Hf migration by the vacancy mechanism in AgCrHfS4 (P2/m) (charge: 1, path: the easiest) was studied in ML-HSE06 on a learned potential's paths, where its activation barrier for hopping equals 1.30 eV.